Estimated by a model fitted to DFT

Crystal & Method & Remark & Result \\
\hline
film of ScAl$_3$(100) (Pm$\bar{3}$m) on Nb$_3$B$_2$(100) (P4/mbm) & estimated r²SCAN+rVV10 & - & work of separation per unit area 3.8 J m-2 \\
film of PaAs$_2$(001) (P4/nmm) on Ni$_3$Sn$_4$(20$\bar{1}$) (C2/m) & estimated r²SCAN+rVV10 & - & work of separation per unit area 1.5 J m-2 \\
Pm-3m YAg(111) on Fm-3m KCl(100) & estimated r²SCAN+rVV10 & this method failed a lab check: work of separation & work of separation per unit area 0.6 J m-2 \\
film of TbHg(111) (Pm$\bar{3}$m) on Cs(111) (Im$\bar{3}$m) & estimated r²SCAN+rVV10 & - & work of separation per unit area 0.7 J m-2 \\
film of VN(100) (Fm$\bar{3}$m) on Be(10$\bar{1}$1) (P6$_3$/mmc) & estimated r²SCAN+rVV10 & - & work of separation per unit area 1.8 J m-2 \\
film of Mo$_2$GaC(0001) (P6$_3$/mmc) on MgB$_4$(001) (Pnma) & estimated r²SCAN+rVV10 & this method failed a lab check: work of separation & work of separation per unit area 5.3 J m-2 \\
W(110) bonded to TiSi$_2$(001) (C49 type) & estimated r²SCAN+rVV10 & this method has passed no lab check, and failed one on pairs that react & interface separation energy 4.3 J m-2 \\
film of Mg(0001) (P6$_3$/mmc) on LaZn$_5$(10$\bar{1}$0) (P6/mmm) & estimated r²SCAN+rVV10 & - & work of separation per unit area 1.8 J m-2 \\
film of PdCu$_3$(110) (Pm$\bar{3}$m) on HfS$_2$(0001) (P$\bar{3}$m1) & estimated r²SCAN+rVV10 & this method failed a lab check: work of separation & work of separation per unit area 1.2 J m-2 \\
P-3m1 CaZn2P2(0001) on Cmcm Ta3N5(001) & estimated r²SCAN+rVV10 & - & work of separation per unit area 1.4 J m-2 \\
film of SrZn$_2$P$_2$(0001) (P$\bar{3}$m1) on K$_2$O(111) (Fm$\bar{3}$m) & estimated r²SCAN+rVV10 & - & work of separation per unit area 0.4 J m-2 \\
film of LaPb$_3$(111) (Pm$\bar{3}$m) on Ni$_2$In$_3$(0001) (P$\bar{3}$m1) & estimated r²SCAN+rVV10 & - & work of separation per unit area 1.4 J m-2 \\